| formula | space group | system | theory | remark | result |
|---|---|---|---|---|---|
| Ge3Si | P-4m2 | interstitial chlorine atom (Cl_i) | an ML model of the study of a defect (r2SCAN, against HSE06's band edges) | further charges may be stable | defect formation energy at mid-gap under the most favorable growth conditions 3.39 eV |
| SrO3 | Aea2 | interstitial H, in the growth that favours it most | ML-r2SCAN+rVV10 with HSE06 band edges | further charges may be stable | ΔHf (EF = E_VBM + Eg/2) 0.04 eV |